Near room temperature, the ML-estimated average volume per atom of ZnAgPO is 15.98 Å³.

For Ag₂H₁₂C₃O₃Br₂N₆, the room-temperature ML-estimated volume per atom is 11.52 Å³.